Learned estimates of DFT results for possibly hypothetical materials

When TiTaMnCo (space group P4mm) is calculated with ML-r2SCAN, the normalized volume derivative of the magnetic moment, (V/M)(dM/dV) is 2.16.
We ran ML-r2SCAN on CaNi6Sn6 (space group Immm) and found that its atomic volume is 16.7 Å^3/atom.